{"compound": "Ag2AlGaO4", "space_group": "C2/c", "system": "Sr-on-Ag substitution, defect formation energy minimized over growth conditions", "method": "ML-r²SCAN with HSE06 band edges", "remark": "further charges may be stable", "formation energy with Fermi level in mid gap [eV]": 2.71}
{"compound": "AsInNaSb3", "space_group": "Pnma", "system": "Sn-on-As substitution, defect formation energy minimized over growth conditions", "method": "ML-r²SCAN with HSE06 band edges", "remark": "further charges may be stable", "formation energy with Fermi level in mid gap [eV]": 0.46}
{"compound": "Cu2GeTe3", "space_group": "Cc", "system": "Te on Ge's site, in the growth that favours it most", "method": "ML-r²SCAN+rVV10 with HSE06 band edges", "remark": "further charges may be stable", "formation energy with Fermi level in mid gap [eV]": 1.49}
{"compound": "Cd2HgSe3", "space_group": "Cc", "system": "Li-on-Hg substitution, defect formation energy minimized over growth conditions", "method": "ML-r²SCAN+rVV10 with HSE06 band edges", "remark": "further charges may be stable", "formation energy with Fermi level in mid gap [eV]": 0.38}
{"compound": "BiDyNi", "space_group": "F-43m", "system": "O-on-Bi substitution, defect formation energy minimized over growth conditions", "method": "ML-r²SCAN with HSE06 band edges", "remark": "further charges may be stable", "formation energy with Fermi level in mid gap [eV]": 4.79}
{"compound": "Se4TcW", "space_group": "P-6m2", "system": "Ti-on-W substitution, defect formation energy minimized over growth conditions", "method": "ML-r²SCAN+rVV10 with HSE06 band edges", "remark": "further charges may be stable", "formation energy with Fermi level in mid gap [eV]": 0.31}
{"compound": "Au5Ce5K3Na2S15", "space_group": "P-1", "system": "antisite S on the Ce sublattice, defect formation energy minimized over growth conditions", "method": "ML-r²SCAN+rVV10 with HSE06 band edges", "remark": "further charges may be stable", "formation energy with Fermi level in mid gap [eV]": 1.92}
{"compound": "AgBO2", "space_group": "Cc", "system": "N-on-O substitution", "method": "an ML model of the study of a defect (r²SCAN, against HSE06's band edges, with one trapped carrier's self-interaction removed)", "remark": "further charges may be stable", "defect's formation energy in mid-gap, under the growth that favours it [eV]": 4.23}
{"compound": "Ba4Bi2O", "space_group": "I4mm", "system": "K-on-Ba substitution, defect formation energy minimized over growth conditions", "method": "ML-r²SCAN+rVV10 with HSE06 band edges", "remark": "further charges may be stable", "formation energy with Fermi level in mid gap [eV]": -0.04}
{"compound": "AgHgPS4", "space_group": "Pc", "system": "interstitial S, in the growth that favours it most", "method": "ML-r²SCAN with HSE06 band edges", "remark": "further charges may be stable", "formation energy with Fermi level in mid gap [eV]": 1.19}
{"compound": "BiNbS4", "space_group": "P-1", "system": "S vacancy, in the growth that favours it most", "method": "ML-r²SCAN with HSE06 band edges", "remark": "further charges may be stable", "formation energy with Fermi level in mid gap [eV]": 0.36}
{"compound": "BaHf5O11", "space_group": "P21/c", "system": "Hf vacancy, in the growth that favours it most", "method": "ML-r²SCAN with HSE06 band edges", "remark": "further charges may be stable", "formation energy with Fermi level in mid gap [eV]": 2.13}
{"compound": "GaInP2", "space_group": "P-4m2", "system": "Pd-on-P substitution", "method": "an ML model of the study of a defect (r²SCAN, against HSE06's band edges)", "remark": "further charges may be stable", "defect's formation energy in mid-gap, under the growth that favours it [eV]": 2.00}
{"compound": "Ba2FInO3", "space_group": "P4/nmm", "system": "K-on-Ba substitution, defect formation energy minimized over growth conditions", "method": "ML-r²SCAN with HSE06 band edges", "remark": "further charges may be stable", "formation energy with Fermi level in mid gap [eV]": -0.18}
{"compound": "O4PTe", "space_group": "P21/c", "system": "Na interstitial", "method": "an ML model of the study of a defect (r²SCAN, against HSE06's band edges, with one trapped carrier's self-interaction removed)", "remark": "further charges may be stable", "defect's formation energy in mid-gap, under the growth that favours it [eV]": 1.29}
{"compound": "HgS", "space_group": "P3221", "system": "N-on-S substitution, defect formation energy minimized over growth conditions", "method": "ML-r²SCAN+rVV10 with HSE06 band edges", "remark": "further charges may be stable", "formation energy with Fermi level in mid gap [eV]": 3.79}
{"compound": "Ge2P2S6", "space_group": "Pc", "system": "F-on-S substitution, defect formation energy minimized over growth conditions", "method": "ML-r²SCAN+rVV10 with HSE06 band edges", "remark": "further charges may be stable", "formation energy with Fermi level in mid gap [eV]": 1.10}
{"compound": "S2Si", "space_group": "P-3m1", "system": "Ba-on-S substitution", "method": "an ML model of the study of a defect (r²SCAN+rVV10, against HSE06's band edges, with one trapped carrier's self-interaction removed)", "remark": "further charges may be stable", "defect's formation energy in mid-gap, under the growth that favours it [eV]": 4.45}
{"compound": "Ca2GeO4", "space_group": "I4/mmm", "system": "Li interstitial", "method": "an ML model of the study of a defect (r²SCAN, against HSE06's band edges)", "remark": "further charges may be stable", "defect's formation energy in mid-gap, under the growth that favours it [eV]": 1.38}
{"compound": "Br3MgRb", "space_group": "P63/mmc", "system": "Se-on-Br substitution, defect formation energy minimized over growth conditions", "method": "ML-r²SCAN+rVV10 with HSE06 band edges", "remark": "further charges may be stable", "formation energy with Fermi level in mid gap [eV]": 0.89}
{"compound": "As2PbTe4", "space_group": "C2/m", "system": "Bi-on-Pb substitution, defect formation energy minimized over growth conditions", "method": "ML-r²SCAN+rVV10 with HSE06 band edges", "remark": "further charges may be stable", "formation energy with Fermi level in mid gap [eV]": 0.19}
{"compound": "STeTh", "space_group": "P-3m1", "system": "antisite S on the Th sublattice, defect formation energy minimized over growth conditions", "method": "ML-r²SCAN+rVV10 with HSE06 band edges", "remark": "further charges may be stable", "formation energy with Fermi level in mid gap [eV]": 3.17}
{"compound": "BiSb7Te12", "space_group": "C2/m", "system": "S-on-Sb substitution", "method": "an ML model of the study of a defect (r²SCAN+rVV10, against HSE06's band edges)", "remark": "further charges may be stable", "defect's formation energy in mid-gap, under the growth that favours it [eV]": 1.23}
{"compound": "CaMg2Bi2", "space_group": "P-3m1", "system": "Li on Ca's site, in the growth that favours it most", "method": "ML-r²SCAN+rVV10 with HSE06 band edges", "remark": "further charges may be stable", "formation energy with Fermi level in mid gap [eV]": -0.10}
{"compound": "Ag2BeS4Si", "space_group": "I-4", "system": "Be vacancy defect, defect formation energy minimized over growth conditions", "method": "ML-r²SCAN with HSE06 band edges", "remark": "further charges may be stable", "formation energy with Fermi level in mid gap [eV]": 0.09}
{"compound": "AlSiSe3", "space_group": "P-31m", "system": "Te on Se's site, in the growth that favours it most", "method": "ML-r²SCAN+rVV10 with HSE06 band edges", "remark": "further charges may be stable", "formation energy with Fermi level in mid gap [eV]": 0.25}
{"compound": "AgLi3Si4Te8", "space_group": "P-1", "system": "Si vacancy defect, defect formation energy minimized over growth conditions", "method": "ML-r²SCAN with HSE06 band edges", "remark": "further charges may be stable", "formation energy with Fermi level in mid gap [eV]": 1.16}
{"compound": "AcGaO3", "space_group": "P63/mmc", "system": "Ac vacancy defect, defect formation energy minimized over growth conditions", "method": "ML-r²SCAN with HSE06 band edges", "remark": "further charges may be stable", "formation energy with Fermi level in mid gap [eV]": 2.42}
{"compound": "KPaGeO5", "space_group": "C2/c", "system": "Cl on O's site, in the growth that favours it most", "method": "ML-r²SCAN with HSE06 band edges", "remark": "further charges may be stable", "formation energy with Fermi level in mid gap [eV]": 1.03}
{"compound": "barytocalcite BaC2CaO6", "system": "Ca self-interstitial, defect formation energy minimized over growth conditions", "method": "ML-r²SCAN with HSE06 band edges", "remark": "further charges may be stable", "formation energy with Fermi level in mid gap [eV]": 5.03}
{"compound": "FeMnO2", "space_group": "R-3m", "system": "Fe self-interstitial, defect formation energy minimized over growth conditions", "method": "ML-r²SCAN with HSE06 band edges", "remark": "further charges may be stable", "formation energy with Fermi level in mid gap [eV]": 3.74}
{"compound": "AlLa3O6", "space_group": "Cmc21", "system": "Tb-on-Al substitution, defect formation energy minimized over growth conditions", "method": "ML-r²SCAN with HSE06 band edges", "remark": "further charges may be stable", "formation energy with Fermi level in mid gap [eV]": 1.14}